Neural-network predictions for materials that may not exist (not simulated directly):

KLa4Ba15 (P4/mmm); ML-DFT (r2SCAN); modulus of rigidity (G): 7 GPa
LiYO3 (Pnna); ML-DFT (r2SCAN); modulus of rigidity (G): 52 GPa
Al4Si3N (R-3m); ML-DFT (LDA); modulus of rigidity (G): 41 GPa
Sc2CaNi3 (Cmmm); ML-DFT (r2SCAN); modulus of rigidity (G): 39 GPa